{"formula": "Te10H6F3NaN6", "sg": "P-1, no. 2", "xc": "ML-DFT-HSE06", "estimated bandgap energy [eV]": 0.83}
{"formula": "RbTiSnCl6", "sg": "Aem2, no. 39", "xc": "ML-DFT-HSE06", "estimated bandgap energy [eV]": 2.51}